# Properties predicted by machine learning

ML-r²SCAN gives the Sc$_{3}$Si$_{5}$–AlGaAs$_{2}$ (001) interface an interfacial energy per unit area (γ$_{int}$) of 0.2 J/m2. ML-r2SCAN and r2SCAN+rVV10 gives ordered Cd$_{0.6}$Zn$_{0.4}$Te$_{0.2}$S$_{0.8}$ [Imm2] an ε$_{inf}$ of 6.2. ML-r2SCAN+rVV10 gives P-4m2 InGaP2(001) [zincblende (100)] on P42/nmc HfO2(101), fit 2 (remark: this method failed a lab check) an interface separation energy of 0.7 J/m2. ML-r²SCAN predicts that Eu$_{3}$AuS$_{6}$ [P$\bar{1}$] has a modulus of elasticity in shear of 23 GPa. ML-r²SCAN predicts that NaGaTeO$_{5}$ [C2/c] has a B$_{0}$ of 102 GPa. an ML model of the study of adsorption in HSE06+D4 (starting from r2SCAN's structures) gives the (113) facet of Sn$_{3}$NiGa$_{3}$ [Cmcm] a H adsorption energy (HSE06+D4) of 0.0 eV. ML-r²SCAN gives amorphous SiO2/HfO2 with an oxide layer of 75% Sn and 25% W (remark: a learned potential made the glass; this method failed a lab check; the HfO2 is largely crystalline) a ΔVt of -0.13 V. ML-PBEsol gives the (331) facet of FeRhZn$_{2}$ [Fm$\bar{3}$m] an electron work function of 4.5 eV. ML-r2SCAN+rVV10 gives Sn$_{2}$SO$_{3}$ [Pm] (at 300 K) an isotopically pure κ$_{ph}$ of 13 W/m·K. ML-r2SCAN+rVV10 predicts that ZnTiO$_{3}$ (10$\bar{1}$4) deposited on BaSiN$_{2}$ (010) (remark: this method failed a lab check) has an interface separation energy of 0.6 J/m2. ML-r2SCAN with hybrid band edges predicts that amorphous Y2Hf2O7 on 4H-SiC (remark: a learned potential made the glass; this method failed a lab check) has a conduction band offset (insulator minus the semiconductor) of 0.5 eV. ML-r2SCAN+rVV10 predicts that NaBr (100) deposited on BaS$_{3}$ (001) (remark: this method failed a lab check) has an interface separation energy of 0.2 J/m2. ML-r2SCAN+rVV10 with HSE06 band edges gives monolayer TiS$_{3}$ in contact with Ta (110) (remark: this method failed a lab check) a Schottky barrier to the conduction band of -0.1 eV. ML-r2SCAN+rVV10 gives Ge$_{6}$Sb$_{46}$Te$_{18}$Se$_{30}$ glass (at.%) (remark: a learned potential made the glass) a mass density (ρ) of 5.6 g cm⁻³. ML-r2SCAN+rVV10 with HSE06 band edges predicts that monolayer GaTe on ZrN(100) (remark: this method failed a lab check) has a Schottky barrier to the conduction band of 0.3 eV. ML-r²SCAN predicts that K4Ti2Ag2W7O28 [R-3m] has an electronic part of the relative permittivity at the r²SCAN level of 4.5.